These calculated values have been blurred a little, so none is exact.

What does approximate HSE06 hybrid DFT give for the pairing energy (neutral pair from neutral constituents, energy cost of separating the pair) of Nb on Zr's site next to Sr on Zr's site in monoclinic ZrO2 (P21/c) (remark: the host may rearrange around Sr_Zr(0))? 2.39 eV.
What does approximate HSE06 hybrid DFT give for the pairing energy (neutral pair from neutral constituents, energy cost of separating the pair) of the complex formed by an aluminum-on-indium substitution and an aluminum-on-indium substitution in bixbyite indium oxide? about -0.39 eV.
Density functional theory with approximate HSE06 hybrid DFT puts the pairing energy (neutral pair from neutral constituents, energy cost of separating the pair) for the complex formed by a carbon-on-sulfur substitution and a selenium-on-sulfur substitution in 2H-molybdenum disulfide at about 0.09 eV.
The predicted pairing energy (neutral pair from neutral constituents, energy cost of separating the pair) for the complex formed by a silicon-on-yttrium substitution and hydrogen at an interstitial site in bixbyite yttrium oxide, using approximate HSE06 hybrid DFT, is about 3.26 eV.
System: the complex formed by a magnesium-on-gallium substitution and a tellurium-on-arsenic substitution in zinc-blende gallium arsenide; functional: approximate HSE06 hybrid DFT; pairing energy (neutral pair from neutral constituents, energy cost of separating the pair): 2.3 eV.
In the case of Sn on In's site next to a vacancy of In in InGaZnO4 (P2/m, an ordered alloy) (remark: the host may rearrange around v_In(0)), the pairing energy (neutral pair from neutral constituents, energy cost of separating the pair) from approximate HSE06 hybrid DFT is 2.40 eV.
At the approximate HSE06 hybrid DFT level, the pairing energy (neutral pair from neutral constituents, energy cost of separating the pair) for the complex formed by a beryllium-on-indium substitution and a sulfur-on-phosphorus substitution in cubic indium phosphide (F-43m) is 1.5 eV.
Q: What is the approximate HSE06 hybrid DFT pairing energy (neutral pair from neutral constituents, energy cost of separating the pair) for Ga on Al's site next to Ti on Al's site in wurtzite AlN (P63mc)? A: about 0.5 eV.
Turning to the complex formed by a calcium-on-zirconium substitution and fluorine at an interstitial site in m-zirconia (remark: Ca_Zr–F_i(-1) can rearrange into a lower defect; the host may rearrange around Ca_Zr–F_i(-1); Ca_Zr–F_i can rearrange into a lower defect; the host may rearrange around Ca_Zr(0); the host may rearrange around F_i(0); F_i can rearrange into a lower defect), the approximate HSE06 hybrid DFT pairing energy (neutral pair from neutral constituents, energy cost of separating the pair) amounts to 0.76 eV.
For the complex formed by a chlorine-on-oxygen substitution and a niobium-on-zirconium substitution in m-zirconia, the approximate HSE06 hybrid DFT pairing energy (neutral pair from neutral constituents, energy cost of separating the pair) is about 1.1 eV.
When S on As's site next to a vacancy of Ga in zinc-blende GaAs (F-43m) (remark: v_Ga can rearrange into a lower defect) is treated with approximate HSE06 hybrid DFT, the pairing energy (neutral pair from neutral constituents, energy cost of separating the pair) is 2.1 eV.
